Approximate values: calculated results with some random noise added.

With approximate r²SCAN (VASP, relaxed), the segregation energy from the bulk for sample 13 of Si0.5Ge0.5 contacted by amorphous Ti0.50(Si,Ge)0.50 with the Si atom at site 2 of plane 4 (adjacent to 2 Ge and 2 Si) replaced by Sb is -0.79 eV.
The short answer is that the approximate r²SCAN activation energy of diffusion for vacancy-mediated Al diffusion on the Ti sublattice in hcp titanium (P63/mmc) is about 3.12 eV.
As for the Si/amorphous Hf0.50Si0.50 interface (sample 1) with B in place of Si at site 4 of layer 2 (neighboring atoms: 1 Hf and 4 Si), the segregation energy from the bulk with approximate r²SCAN (VASP, relaxed, spin orbit: False) comes out at about -0.59 eV.
If you need the metastable transition level above valence band (-1/-2) for S on O's site next to a vacancy of Si in alpha-quartz SiO2 (P3221), approximate HSE06 gives about 5.8 eV.
Within approximate HSE06, the binding energy (positive if they attract) (between neutral defects) for a Se-vacancy complex in elemental silicon (Si) comes to 3.13 eV.
Here the metastable transition level above valence band (+1/0) for a pair made of C on the O site and the H interstitial in m-hafnium dioxide is given by approximate HSE06 as about 3.3 eV.
Next is a pair made of Te on the P site and the H interstitial in gallium monophosphide (GaP) (remark: Te_P–H_i(+2) is lower with its parts further apart), where approximate HSE06 puts the transition level above valence band (+2/0) at about 0.5 eV.
Our approximate r²SCAN estimate of the lowest energy found relative to the nearest pair (charge -1, 5.45 Å apart) for a pair made of substitutional B and substitutional Ge in elemental silicon (Si) is -0.1 eV.
[approximate PBE0] The transition level below conduction band (-1/-2) for a pair made of N on the O site and an O-site vacancy in monoclinic zirconium oxide (remark: at or just beyond a band edge in HSE06) is about 0.27 eV.
The approximate HSE06 result for the metastable transition level below conduction band (+5/+4) of C on O's site next to a vacancy of O in HfZrO4 (Pc, an ordered alloy) is about 3.5 eV.
What does approximate r²SCAN+rVV10 with HSE06 band edges give for the valence offset (film less substrate) of the InNbO4(010)/SiO2(001) [P41212] heterojunction? 0.52 eV.
If you need the electron barrier for diamond(001) covered by Zn (remark: this method failed its lab check), approximate r²SCAN with HSE06 band edges gives about 4.9 eV.
The short answer is that the approximate HSE06 segregation energy (from the interior of GaSb) for substitutional Bi on the Sb site at the InAs/GaSb(001) interface (1.33×10¹⁴ atoms/cm²) is -0.02 eV.
At the approximate r²SCAN+rVV10 with HSE06 band edges level, the conduction offset (film less substrate) for Pnnm Bi2O2S(110) on Pnma Cd2GeAs4(100) is about -0.8 eV.
What does approximate r²SCAN give for the metastable transition level above valence band (-1/-2) of F on O's site next to interstitial H in wurtzite BeO (P63mc)? 7.4 eV.
